* LuGdS3 (Cmcm): ML-r²SCAN and r²SCAN+rVV10 static dielectric constant ε_0 18.5
* AuBiI6 (P6_3/m): ML-r²SCAN and HSE06 static dielectric constant ε_0 14.2
* Al3KCs2Cl12 (R-3m): ML-DFT-r2SCAN static dielectric constant ε_0 6.16
* Bi2PdRb2 (Cmcm): ML-r²SCAN and r²SCAN+rVV10 static dielectric constant ε_0 14.0
* AgInSe2O6 (Pnma): ML-r²SCAN, with HSE06's ε∞ static dielectric constant ε_0 10.0
* Co2Cu4GeCO10 (R-3m): ML-r²SCAN+U, with HSE06's ε∞ static dielectric constant ε_0 9.0
* RuMoYS3O12 (C2/m): ML-DFT-r2SCAN static dielectric constant ε_0 8.4
* Ni2Ca3O15 (C2/m): ML-r²SCAN+rVV10 static dielectric constant ε_0 8.5
* Ga3Na4C3O12I (P-43n): ML-DFT-r2SCAN static dielectric constant ε_0 5.34
* Bi2HfSe6 (R3): ML-r²SCAN and r²SCAN+rVV10 static dielectric constant ε_0 28.2
* ordered Zn0.2Cd0.8Te (I-4m2): ML-r²SCAN and r²SCAN+rVV10 static dielectric constant ε_0 10.5
* Ba2Cr3Ni7F27 (P312): ML-r²SCAN+U and HSE06 static dielectric constant ε_0 6.16